A nitrogen dopant on a sulfur site in CuEr3S7Sn [No. 173] was studied in ML-DD-RSH-CAM (remark: further charges may be stable; 4f levels left out), where its trap level Et − Ev (−1/0) equals 1.40 eV.